Surrogate-model predictions for real and hypothetical materials

When the (1 0 0) FeLaGe3 surface in I4mm is calculated with ML-r2SCAN, the surface energy is 0.98 J/m².
When amorphous SiO2/HfO2 with an oxide layer of 75% Yb and 25% Ce is calculated with ML-r2SCAN (remark: a learned potential made the glass; this method failed a lab check; the HfO2 is largely crystalline), the threshold shift is -0.298 V.
We ran ML-r2SCAN on the (10-2) surface of Zr7Si14Ge3O46 in P21 (from the bulk band edges) and found that its ionization energy is 6.59 eV.
We ran an ML model of the study of a defect (r²SCAN+rVV10, against HSE06's band edges) on a La interstitial in Sn2TeI2 in R-3m (remark: further charges may be stable) and found that its defect's formation energy in mid-gap, under the growth that favours it is 2.29 eV.
We ran ML-r²SCAN+rVV10 on a-LaSiZrOx (La:Si:Zr = 77:12:11) (remark: a learned potential made the glass) and found that its density is 5.86 g/cm³.
We ran ML-r²SCAN+rVV10 with HSE06 band edges on CaF2-type NiSi2(110)/ilmenite-type CaSnO3(0001) (remark: this method failed a lab check) and found that its electron barrier is 3.16 eV.
When a-Ti0.4Si0.37Mg0.23Ox is calculated with an ML model of a learned potential, the density is 3.16 g/cm³.
When Ag3In2AlSc3Sr4 in P-3m1 is calculated with ML-r2SCAN, the formation energy is -0.29 eV per atom.